ML estimates (not first-principles results):

F1 Ga1 S1 (P2$_{1}$3, cubic)
functional: ML-r2SCAN meta-GGA
formation energy: -1.62 eV per atom

Ti(10$\bar{1}$0) on BP(110)
functional: ML-r²SCAN+rVV10 with HSE06 band edges
remark: this method failed a lab check
electron barrier: 0.99 eV

glassy In$_{0.55}$Ti$_{0.34}$Y$_{0.11}$O$_{1.67}$
functional: ML-r²SCAN+rVV10
remark: a learned potential made the glass
density: 5.78 g/cm³

CuSeO4 (Pbca)
functional: ML-r²SCAN and r²SCAN+rVV10
static dielectric constant: 7.4

Be1 Hg2 Se3 (Cc, monoclinic), temperature: 300
functional: ML-r2SCAN meta-GGA
mean lattice thermal conductivity with one isotope of each element at 300 K by the Boltzmann equation in r2SCAN: 0.59 W/(m K)

As2 Mg1 Sn2 Sr1 (P4mm, tetragonal)
functional: ML-HSE06 hybrid DFT
estimated band gap: 0.00 eV

Cl2 H12 N4 Zn1 (Pna2$_{1}$, orthorhombic)
functional: ML-r²SCAN+rVV10
electron effective mass: 0.49 electron masses

Co(0001) on a TiO2-terminated SrTiO$_{3}$(001) substrate
functional: ML-r²SCAN+rVV10 with HSE06 band edges
electron barrier: 0.35 eV

Hf2 O1 (P4$_{2}$/mnm, tetragonal)
functional: ML-HSE06 hybrid DFT
estimated band gap: 0.00 eV

Hg3CdTe4 (P-4m2), (114) surface
functional: ML-r2SCAN meta-GGA
surface energy: 0.18 J/m²

(31$\bar{4}$2)-oriented As2 In1 La1 surface (R3m, rhombohedral)
functional: ML-r2SCAN meta-GGA
surface energy: 0.67 J/m²

two-layer AuLiI$_{4}$
functional: ML-r²SCAN+rVV10
remark: this method failed a lab check
work of separation: 0.248 J/m²